Surrogate-model predictions for possibly hypothetical materials:

ZnSe(110) [F4̄3m] grown on SrCaSn(101) [Pnma] | ML-r2SCAN+rVV10 | interface dipole 1.59 eV
InTaO₄(010) [P2/c] grown on Sr₃SiO(100) [Pnma] | ML-r2SCAN+rVV10 | interface dipole 1.73 eV
F-43m AlSb(100) on F-43m BP(110) | ML-r2SCAN+rVV10 | interface dipole -0.54 eV
ScAlO₃(001) [Pnma] grown on FeSe₂(001) [Pnnm] | ML-r2SCAN+rVV10 | interface dipole -0.52 eV
TmAu(110) [Pm3̄m] grown on GaNO₄(011̄2) [P3₁21] | ML-r2SCAN+rVV10 | interface dipole -1.81 eV
Ba₂HfS₄(110) [I4/mmm] grown on Ge(111) [Fd3̄m] | ML-r2SCAN+rVV10 | interface dipole -0.57 eV
MoTe₂(001) [P2₁/m] grown on C(111) [Fd3̄m], lattice match 2 | ML-r2SCAN+rVV10 | interface dipole -0.96 eV
P-3m1 Ag2F(10-10) on R-3m RbErS2(10-14) | ML-r2SCAN+rVV10 | interface dipole 0.95 eV
AgScO₂(0001) [R3̄m] grown on HfSe₃(001) [P2₁/m] | ML-r2SCAN+rVV10 | interface dipole -0.96 eV
MgAl₂Se₄(0001) [R3̄m] grown on La₂O₃(0001) [P3̄m1] | ML-r2SCAN+rVV10 | interface dipole -0.21 eV
GaSb(100) [F4̄3m] grown on V₂O₅(001) [P2₁/m] | ML-r2SCAN+rVV10 | interface dipole -2.88 eV
MgSb₂O₆(101) [P4₂/mnm] grown on AgTaF₆(001) [P4₂/mcm] | ML-r2SCAN+rVV10 | interface dipole 0.32 eV